# Surrogate-model predictions for possibly hypothetical materials

LiRu (1 1 1) surface in Pm-3m
functional: ML-r2SCAN meta-GGA
direction-averaged surface stress (tensile positive): 1.6 N/m

BaCaPdO4 in Cmce, (041) surface
functional: ML-r2SCAN+U
predicted surface electronic gap: 0.3 eV

RbAgUS3 in Cmcm, at 300 K
functional: ML-r2SCAN+rVV10
median relaxation time τ of the heat carriers: 12 ps

Ag2HfTeO6 in R3, point defect As_Te
functional: ML-r2SCAN, against HSE06's band edges
deepest defect level measured from the nearest band edge: 0.9 eV

Ba3GaN3 in Cmcm, calculated at 300 K
functional: ML-r2SCAN meta-GGA
lattice thermal diffusivity αL: 0.9 mm²/s

Er2O2(SO4) in C2/c
functional: ML-r2SCAN meta-GGA
vib. free energy (298 K): 55 meV/atom

KRbLi4B2Te6 in Pnma
functional: ML-HSE06 hybrid DFT
reflectance in the transparent region below the gap: 0.13

Mg3SbAs in Cc, calculated at 300 K
functional: ML-r2SCAN meta-GGA
four-phonon percentage of the total scattering rate of heat-carrying phonons: 13

C30H30Dy2N2O16 in P-1
functional: ML-r2SCAN+rVV10 shifted to the HSE06 gap
optical constant n at 589 nm: 1.8

La2Ni3CoGa4 in P-4m2
functional: ML-r2SCAN meta-GGA
plasmonic FOM (−Re ε/Im ε) at 633 nm: 0.3

SiTeS in P2_1/c
functional: ML-r2SCAN+D4
tensile modulus: 17 GPa

WPdP in P4/nmm
functional: ML-r2SCAN meta-GGA
reflectance (λ = 550 nm): 51 %

BiIn3Te6 in Cm, point defect Te_In
functional: ML-r2SCAN+rVV10 with HSE06 band edges
remark: further charges may be stable
(+1/0) donor level below the conduction band: 0.4 eV

Sr2Ca4ZnGa3 in P-4m2
functional: ML-r2SCAN meta-GGA
C13: 22 GPa

La2Ir4GaAl3 in P-4m2
functional: ML-r2SCAN meta-GGA
C_abs/V of a small sphere in water (400–700 nm): 14 μm²/μm³

In2Sb5 in P-1
functional: ML-r2SCAN meta-GGA
net magnetization: 0.00 μB/atom